# Predictions of a model fitted to DFT (not simulated directly)

[ML-DD-RSH-CAM] CdSiAsP (space group I212121, No. 24), arsenic vacancy defect (Vac_{As}) (remark: further charges may be stable): (0/1-) CTL above the VBM = 0.75 eV